Q: What does ML-r²SCAN give for Sc$_7$Al$_8$GaO$_{24}$ (Cmc2$_1$) (temperature: 300)?
A: The isotopically pure average lattice thermal conductivity at 300 K (r2SCAN, BTE) is 5.9 W/mK.

Q: What does ML-r²SCAN+rVV10 give for CoRhTe4 (P2/m)?
A: The heat of formation is -0.30 eV per atom.